Output of a DFT surrogate

- Si0.92Al0.08O1.106N0.57 glass: ML-r2SCAN with HSE06's shift (remark: a learned potential made the glass; this method failed a lab check) estimated Tauc gap 5.51 eV
- Sb39W15Se46 glass: ML-r2SCAN with HSE06's shift (remark: a learned potential made the glass; this method failed a lab check) estimated Tauc gap 1.04 eV
- Ge27Sn9Sb4Se60 glass: ML-r2SCAN with HSE06's shift (remark: a learned potential made the glass; this method failed a lab check) estimated Tauc gap 1.27 eV
- amorphous Nb57Zr23Ti20 oxide: ML-r2SCAN with HSE06's shift (remark: a learned potential made the glass; this method failed a lab check) estimated Tauc gap 4.18 eV
- amorphous Sn64Mo26Ge10 oxide: ML-r2SCAN with HSE06's shift (remark: a learned potential made the glass; this method failed a lab check) estimated Tauc gap 3.36 eV
- Fe32Sb46Y22 glass: ML-r2SCAN with HSE06's shift (remark: a learned potential made the glass; this method failed a lab check) estimated Tauc gap 1.76 eV
- Ge63Ag6Sn4Te27 glass: ML-r2SCAN with HSE06's shift (remark: a learned potential made the glass; this method failed a lab check) estimated Tauc gap 0.27 eV
- 56.6In2O3–24.6WO3–7.4Ga2O3–11.5SnO2 glass (mol%): ML-r2SCAN with HSE06's shift (remark: a learned potential made the glass; this method failed a lab check) estimated Tauc gap 3.09 eV